Predictions of a model fitted to DFT for known or invented materials (not calculations)

| Formula | Space group | System | Method | Remark | Result |
|---|---|---|---|---|---|
| orthorhombic SrPO<sub>3</sub>Br | Pnma | - | ML-r2SCAN+rVV10 | - | predicted least direct gap 5.60 eV |
| monoclinic Rb<sub>3</sub>Ag(SCN)<sub>4</sub> | P2<sub>1</sub>/c | - | ML-r2SCAN with spin–orbit coupling | - | valence spin splitting coefficient α 0.0000 eV Å |
| tetragonal Ba<sub>3</sub>Ta<sub>2</sub>N<sub>5</sub>Br<sub>2</sub> | I4/mmm | - | ML-DFT (r2SCAN) | - | longitudinal sound speed 4.27 km/s |
| monoclinic SrZr(AsO<sub>4</sub>)<sub>2</sub> | C2/m | - | ML-DFT (r2SCAN) | - | mean sound speed 3.22 km/s |
| triclinic C<sub>10</sub>H<sub>18</sub>Cl<sub>4</sub>CuO<sub>4</sub> | P-1 | - | ML-r2SCAN+rVV10 shifted to the HSE06 gap | - | birefringence at long wavelengths 0.120 |
| monoclinic Ba<sub>2</sub>Li<sub>10</sub>S<sub>4</sub>O<sub>3</sub> | P2<sub>1</sub>/m | - | ML-DFT (r2SCAN) | - | electron polaron binding 149 meV |
| tetragonal FeGeF<sub>7</sub> | P4<sub>2</sub>/mmc | - | ML-r2SCAN+U | - | magnon bandwidth 10.6 meV |
| CaH4As2Br8 | P-1 | (010) surface | ML-DFT (r2SCAN) | - | predicted gap at face 3.24 eV |
| monoclinic ordered Ta<sub>3</sub>Al<sub>0.5</sub>Ga<sub>0.5</sub>N<sub>6</sub> | Pm | Vac<sub>N</sub><sup>×</sup> | ML-DFT (r2SCAN) | - | change of the net moment by a vacancy 0.002 μB |
| orthorhombic BaAl<sub>2</sub>Se<sub>2</sub>S<sub>2</sub> | Cccm | absolute temperature 300 K | ML-DFT (r2SCAN) | - | isochoric heat capacity 1.35 MJ/(m³ K) |
| tetragonal Ca<sub>5</sub>Ge | P4/mmm | - | ML-DFT (r2SCAN) | - | wavelength (dip in reflectance) 426 nm |
| cubic SiCo<sub>2</sub> | Fd-3m | - | ML-DFT (r2SCAN) | - | wavelength (dip in reflectance) 473 nm |
| monoclinic CdAs<sub>2</sub>O<sub>4</sub> | C2/m | - | ML-r2SCAN with spin–orbit coupling | - | valence spin splitting coefficient α 0.0000 eV Å |
| AgAuF<sub>4</sub> (100) covered by TiSi (110) | - | - | ML-r2SCAN+rVV10 with HSE06 band edges | this method failed a lab check | hole barrier 1.61 eV |
| Nb10As6P | P-62m | - | ML-DFT (r2SCAN) | - | sunlight absorbed by an opaque piece 41.0 % |
| triclinic C<sub>12</sub>H<sub>34</sub>Cl<sub>2</sub>N<sub>4</sub>O<sub>2</sub>P<sub>2</sub>Bi | P-1 | - | ML-r2SCAN+rVV10 shifted to the HSE06 gap | - | refractive index at 589 nm 1.73 |
| orthorhombic SrSi<sub>2</sub>B<sub>2</sub>O<sub>8</sub> | Pmc2<sub>1</sub> | - | ML-DFT (r2SCAN) | - | vibrational free energy (298 K) 91 meV/atom |
| BaSr4Pd | C2/c | - | ML-DFT (r2SCAN) | - | reflectance (dip in reflectance) 39.3 % |
| AlP/ZnSe0.75Te0.25 on In0.5625Al0.4375As(110) | - | - | ML-HSE06 with spin–orbit coupling | - | predicted first layer's gap 1.49 eV |
| trigonal Ca<sub>8</sub>FeIr<sub>5</sub>Au | P-31m | - | ML-DFT (r2SCAN) | - | wavelength (dip in reflectance) 478 nm |
| rhombohedral FrCr(CO<sub>3</sub>)<sub>2</sub> | R-3 | - | ML-r2SCAN+U shifted to the HSE06 gap | - | onset of direct absorption at 1 per μm 4.76 eV |
| C17H14Cu2Al2NP | P-1 | - | ML-hybrid DFT (HSE06) | - | predicted least direct gap 3.57 eV |
| monoclinic Sc<sub>2</sub>ZnSe<sub>2</sub>S<sub>2</sub> | P2<sub>1</sub>/c | - | ML-r2SCAN+rVV10 | - | isochoric specific heat at 298 K 0.427 J/(g K) |
| monoclinic ordered MgAl<sub>3</sub>Cu<sub>2</sub>Te<sub>4.5</sub>Se<sub>1.5</sub> | C2/m | (20-1) face, from the bulk band edges | ML-r2SCAN+rVV10 | - | electron affinity 3.72 eV |